Predictions of a model fitted to DFT for possibly hypothetical materials:

Within ML-r²SCAN, the ST12 Si (001) surface (from the bulk band edges) is found to have an ionization energy of 5.13 eV.

Within ML-r²SCAN, the trigonal AcScMoO6 (0001) surface (P312) (from the bulk band edges) is found to have an ionization energy of 4.89 eV.

Within ML-HSE, the double perovskite Sr2CaTeO6 (001) surface (from the bulk band edges) is found to have an ionization energy of 5.73 eV.

the monoclinic HoAgTi2O6 (201) surface (Pm) (from the bulk band edges) was studied in ML-r²SCAN (remark: 4f levels left out), where its ionization energy equals 6.21 eV.

Within ML-HSE, the monoclinic AuBS2 (33-1) surface (Cc) (from the bulk band edges) is found to have an ionization energy of 6.05 eV.

the monoclinic ScGaWO6 (001) surface (C2/c) (from the bulk band edges) was studied in ML-HSE, where its ionization energy equals 8.37 eV.

the monoclinic Sr2Au2MnS5 (31-1) surface (C2/m) (from the bulk band edges) was studied in ML-HSE, where its ionization energy equals 5.12 eV.

The (010) surface of Ra2Ga2SiO7 (Pc) (from the bulk band edges) was studied in ML-r²SCAN, where its ionization energy equals 5.42 eV.